| Crystal | Functional | E<sub>c</sub> − E<sub>F</sub> at the interface [eV] |
|---|---|---|
| Nb<sub>2</sub>O<sub>5</sub>(111)/Au(001) interface | ML-r²SCAN+rVV10 with HSE06 band edges | 0.85 |
| CaSnO<sub>3</sub>(001)/Ta(110) interface | ML-r²SCAN+rVV10 with HSE06 band edges | 0.15 |
| KTaO<sub>3</sub>(110)/Tl(0001) interface | ML-r²SCAN+rVV10 with HSE06 band edges | -0.53 |
| LiF(001)/CuZn(110) interface | ML-r²SCAN+rVV10 with HSE06 band edges | 6.29 |
| KBr(110)/Pt(111) interface | ML-r²SCAN+rVV10 with HSE06 band edges | 2.92 |
| corundum-type Al<sub>2</sub>O<sub>3</sub>(0001)/Na(110) interface | ML-r²SCAN+rVV10 with HSE06 band edges | 3.02 |
| Ba(110) on Ta3N5(011) (pseudobrookite structure) | ML-r²SCAN+rVV10 with HSE06 band edges | -0.04 |
| Zr(0001) on Al2O3(0001) (corundum structure) | ML-r²SCAN+rVV10 with HSE06 band edges | 3.86 |